GaPO3S [P1, no. 1] was studied in ML-r2SCAN shifted to the HSE06 gap, where its n(589 nm) equals 1.77.
Within ML-r2SCAN+rVV10, Ra4BiP (radium bismuth phosphide) [P4/mmm, no. 123] is found to have a D(E_F) of 0.432 per eV per atom.
amorphous CoCuTaZr (atomic ratio Co:Cu:Ta:Zr = 51:20:18:11) was studied in ML-r2SCAN meta-GGA (remark: a learned potential made the glass), where its mean coordination number ⟨r⟩ equals 12.3.
Within ML-r2SCAN+rVV10 shifted to the HSE06 gap, C5H12ClNO [P2_1/c, no. 14] is found to have a photovoltaic efficiency limit of a 0.5 μm film from direct optical transitions of 0.0 %.
IrRh4In intermetallic [C2/m, no. 12] was studied in ML-r2SCAN meta-GGA, where its E_coh equals 5.29 eV/atom.
Within ML-r2SCAN+rVV10, KAuBr3 (potassium gold bromide) [C2/m, no. 12] is found to have a maximum ω_LO(Γ) of 238 1/cm.
a PdSi (101) (Pnma)/Cu2HgGeS4 (001) (I-42m) junction was studied in ML-r2SCAN+rVV10, where its interface dipole potential equals 0.32 eV.
Ta12SnGe3 (tantalum tin germanide) [P-31m, no. 162] was studied in ML-r2SCAN meta-GGA, where its Fermi-level density of states g(E_F) in the presence of SOC equals 0.97 per eV per atom.